At the ML-r2SCAN+rVV10 level, CdAs2O6 in P321 (remark: without LO-TO splitting) shows a top optical phonon of 821 cm⁻¹.
According to ML-r2SCAN+rVV10, Nb₂BeRb₄Te₈ in I4̄, No. 82 (remark: without LO-TO splitting) has a top optical phonon of 420 cm⁻¹.